Surrogate-model predictions

| Compound | Functional | Remark | Work of separation [J m⁻²] |
|---|---|---|---|
| cubic V3Si(110) on top of orthorhombic PdGe(101) | estimated r2SCAN+rVV10 | - | 4.09 |
| tetragonal YB4(100) on top of tetragonal BiOI(001) | estimated r2SCAN+rVV10 | this method failed a lab check: work of separation | 0.52 |
| hexagonal Zn(10-10) on top of orthorhombic ZrGe2(010) | estimated r2SCAN+rVV10 | - | 1.9 |
| orthorhombic ScGe(010) on top of cubic Cu(100) | estimated r2SCAN+rVV10 | - | 2.32 |
| trigonal SiTe2(01-11) on top of TiO2(112) (I41/amd) | estimated r2SCAN+rVV10 | this method failed a lab check: work of separation | 0.52 |
| Al3Sc(111) on Zr-terminated 211 MAX-type Zr2SnC(0001) | estimated r2SCAN+rVV10 | this method has passed no lab check, and failed one on pairs that react | 3.26 |
| SiC(100) (F-43m) on top of cubic NaI(100) | estimated r2SCAN+rVV10 | - | 0.97 |
| P42/mnm IrO2(101) on P63/mmc Er(0001) | estimated r2SCAN+rVV10 | - | 5.79 |
| Fm-3m YP(100) on P63/mcm Zr5Al3C(10-10) | estimated r2SCAN+rVV10 | - | 1.75 |
| cubic Co2MnAl(110) on top of hexagonal Ti(0001) | estimated r2SCAN+rVV10 | - | 4.74 |
| tetragonal Mo3B2(100) on top of orthorhombic ZrSi2(021) | estimated r2SCAN+rVV10 | - | 3.95 |
| Fm-3m Pt(100) on Pbam Pb3O4(100) | estimated r2SCAN+rVV10 | this method failed a lab check: work of separation | 1.5 |
| P63/mmc Ta2AlC(0001) on Fddd RuAl2(001) | estimated r2SCAN+rVV10 | this method failed a lab check: work of separation | 4.67 |
| hexagonal Ti(10-10) on top of trigonal Li2CeP2(10-11) | estimated r2SCAN+rVV10 | this method failed a lab check: work of separation | 2.83 |
| cubic BaMoO3(110) on top of cubic Ta(100) | estimated r2SCAN+rVV10 | - | 3.02 |
| Re(0001) on Zr-terminated orthorhombic perovskite-type CaZrO3(010) | estimated r2SCAN+rVV10 | this method failed a lab check: a work of adhesion's change between two substrates | 1.58 |
| La(111) on Ga2O3(0001) (corundum type) | estimated r2SCAN+rVV10 | this method failed a lab check: a work of adhesion's change between two substrates | 2.52 |
| cubic Nb3Au(100) on top of rhombohedral ZnTiO3(10-14) | estimated r2SCAN+rVV10 | this method failed a lab check: work of separation | 2.32 |
| cubic NdCd(111) on top of cubic NbC(100) | estimated r2SCAN+rVV10 | - | 1.91 |
| cubic CoSi2(110) on top of hexagonal Ti2InN(0001) | estimated r2SCAN+rVV10 | - | 4.83 |
| Fd-3m LiZn(110) on Fm-3m Pd(100) | estimated r2SCAN+rVV10 | - | 3.69 |
| hexagonal AlB2(0001) on top of tetragonal ZnGeP2(101) | estimated r2SCAN+rVV10 | this method failed a lab check: work of separation | 1.54 |
| hexagonal NbB2(10-11) on top of cubic TiN(100) | estimated r2SCAN+rVV10 | - | 1.92 |
| tetragonal NbRu(101) on top of orthorhombic MoP2(010) | estimated r2SCAN+rVV10 | - | 3.09 |
| hexagonal TaSi2(10-10) on top of cubic PtIn2(111) | estimated r2SCAN+rVV10 | - | 2.07 |
| rhombohedral RbTbS2(10-14) on top of monoclinic HfS3(001) | estimated r2SCAN+rVV10 | - | 0.29 |
| C2/m CuAl(001) on P63/mmc Tb(10-11) | estimated r2SCAN+rVV10 | - | 3.07 |
| orthorhombic Pd3Te2(010) on top of cubic Rb2S(110) | estimated r2SCAN+rVV10 | this method failed a lab check: work of separation | 0.76 |
| Pt3Sn(111) on HfO2(001) (tetragonal zirconia type) | estimated r2SCAN+rVV10 | this method failed a lab check: a work of adhesion's change between two substrates | 0.93 |
| cubic Ag(100) on top of tetragonal Mn2Au(001) | estimated r2SCAN+rVV10 | - | 2.22 |
| P63/mmc Be(0001) on P4mm BaTiO3(110) | estimated r2SCAN+rVV10 | this method failed a lab check: work of separation | 1.67 |
| C2/m Ni3Sn4(100) on Pm-3m ErMg(100) | estimated r2SCAN+rVV10 | - | 3.33 |